ML-r2SCAN meta-GGA gives non-crystalline 69.1SiO2-26.2MgO-4.7Al2O3 (mol%) (remark: a learned potential made the glass) an ε(0) of 5.6.
ML-r2SCAN meta-GGA gives amorphous In39P39Sn22 oxide (remark: a learned potential made the glass) an ε(0) of 10.
ML-r2SCAN meta-GGA gives amorphous Y67Al20Si13 oxide (remark: a learned potential made the glass) an ε(0) of 15.
ML-r2SCAN meta-GGA gives non-crystalline Zn13S87 (remark: a learned potential made the glass) an ε(0) of 6.1.
ML-r2SCAN meta-GGA gives amorphous As69Ge13Nb11La7 oxide (remark: a learned potential made the glass) an ε(0) of 11.
ML-r2SCAN meta-GGA predicts that non-crystalline La0.76Si0.24O0.986N0.423 (remark: a learned potential made the glass) has an ε(0) of 24.
ML-r2SCAN meta-GGA predicts that amorphous Hf66In34 oxide (remark: a learned potential made the glass) has an ε(0) of 18.
ML-r2SCAN meta-GGA predicts that non-crystalline 54HfO2·23GeO2·23ZrO2 (remark: a learned potential made the glass) has an ε(0) of 17.
ML-r2SCAN meta-GGA predicts that non-crystalline H23Zr35Co27N15 (ρ = 2.406 g/cm³) (remark: a learned potential made the glass) has an ε(0) of 17.
ML-r2SCAN meta-GGA predicts that amorphous Si75Cu15W10 oxynitride with 74% N (remark: a learned potential made the glass) has an ε(0) of 10.
ML-r2SCAN meta-GGA predicts that non-crystalline Ge42As5Se53 (remark: a learned potential made the glass) has an ε(0) of 16.
ML-r2SCAN meta-GGA predicts that non-crystalline 60Al2O3-38B2O3-2Nb2O5 (mol%) (remark: a learned potential made the glass) has an ε(0) of 6.7.
ML-r2SCAN meta-GGA predicts that non-crystalline 78TiO2-9.9Y2O3-12.1HfO2 (mol%) (remark: a learned potential made the glass) has an ε(0) of 27.
ML-r2SCAN meta-GGA predicts that non-crystalline Si19B33C24H24 (ρ = 2.239 g/cm³) (remark: a learned potential made the glass) has an ε(0) of 12.
ML-r2SCAN meta-GGA gives amorphous Zr67Hf33 oxynitride with 20% N (remark: a learned potential made the glass) an ε(0) of 25.
ML-r2SCAN meta-GGA predicts that non-crystalline 64Y2O3-22La2O3-14Ta2O5 (mol%) (remark: a learned potential made the glass) has an ε(0) of 21.